Neural-network predictions for possibly hypothetical materials (not first-principles results):

When AlGaSb2O8 in No. 2 is calculated with an ML model of an optimally tuned hybrid with spin-orbit coupling, the predicted band gap is 4.45 eV.